Estimates, from a fitted model

Columns: ML-estimated Debye characteristic temperature [kelvin]; ML-estimated volume modulus [gigapascals]
BaCo2Sb2 247, 56
V3Sb7 239, 80
As3CrYb 256, 86
cubic Nb0.7Mo0.3 (Im-3m) 321, 198
Fe4CoBiB2 363, 153
Zn3Al2Ge6O18 500, 134
Ti0.05Hf0.95 238, 109
K6Zn3SbAs3 213, 22.9
Zr2Zn17 374, 95
La2Si5Ni5 410, 123
YAgS2 244, 61
LuNi4Pt 326, 172
TaRu0.246Ag0.984Te3 161, 43.7
NbMn2Si2 544, 177
YbNi2Pb 189, 101
Sc11Zr4In9 290, 77
K3Li0.99Cu0.01P2O7 376, 36.7
AlPd6Sb6 228, 110
Cs2Sc 73.0, 4.79
AsRu4Zr12 (Im-3) 273, 125
Sn0.96Ge0.04 (I41/amd) 202, 53
CeTmGe3 261, 81
Au2Pd3B 214, 172
MnGeMo 406, 170